Estimates, from a fitted model

# ML-estimated E_g [eV]; ML-estimated volume per atom [Å³]; ML-estimated θ_D [K]
Cu₁.₉₆Zn₀.₉₉Ge₀.₀₅₆P₀.₂₂₄Si₀.₇₄Se₄ (Pmn2₁, #31): 2.0 21 270
GaSb₀.₈₇As₀.₁₃: 0.64 28 280
ZnIn3GaSeS6: 2.6 23 250
Zn₀.₆₃Mg₀.₃₇Ga₂O₄: 4.7 10.4 560
CuBi₀.₉₅Sb₀.₀₅S₂: 1.0 22 220
Mn₀.₈Cd₀.₂Cl₂: 5.0 24 210
TlCaBrO₂: 2.9 20 210
barium cuprate (BaCuO₂): 1.4 16.1 330
FeAs2Se: 0.38 18.3 320
BaLi₂Ge₀.₉₇Pb₀.₀₃S₄: 3.4 22 290
Bi4MgTe6.93O0.07: 0.29 32 160
Sr₁₀Rb₅Si₄GeP₁₅: 1.6 28 260
AgNbSb₂O₈: 2.8 12.6 430
PbLaBiO4: 2.7 17.6 230
Zn₀.₉₉₁₉Be₀.₀₀₈₁S: 3.7 19.7 340
Mg3AsS4Br: 3.0 22 290
Be₀.₀₅GaAgHg₁.₉₅Se₄: 0.70 26 170
LaWHSe₀.₃S₄.₇: 1.9 21 230
Sc₀.₁₃Al₀.₈₇N (P6₃mc, #186): 5.4 10.8 850
La1.7Rh0.3O3: 2.3 15.3 380
PrMnPS: 0.75 21 270
I₃N: 1.6 37 100
Ca₀.₉Zn₀.₁O: 6.2 13.5 600
MgBa₂As₂: 1.2 32 210
Hg₀.₉₇Zn₀.₀₃S: 1.4 24 150
Mg₂SiSe₄: 3.0 23 280
InSb0.83As0.17: 0.12 33 210
Si₀.₉Pb₀.₁: 0.52 21 430
Ga₂MnTeSe₃: 2.2 26 220
Cu₂Sc₁.₆Pr₀.₄Ge₄O₁₃: 3.2 12.7 450
BiOBr₀.₂₂I₀.₇₈: 1.7 24 150
KSmSiS4: 3.4 25 240